Estimates, from a fitted model

# ML-estimated band gap [eV]; ML-estimated formation enthalpy [eV/atom]; ML-estimated highest phonon frequency [cm⁻¹]
rubidium neodymium titanium sulfide (RbNdTiS4) | 1.92 -1.85 440
Ag2HgSiO4 | 2.15 -1.30 933
Cd0.43TeHg0.57 | 0.37 -0.31 155
barium strontium tin oxide (Ba0.85Sr0.15SnO3) | 3.49 -2.59 719
AsP0.98Ta0.02S | 1.87 -0.18 521
terbium aluminum indium sulfide (TbAl0.6In2.4S6) | 1.77 -1.25 411
aluminum yttrium cobalt sulfide (AlY3CoS7) | 1.58 -1.85 466
Sc4Te0.11Si2.89O12 | 5.91 -3.56 1031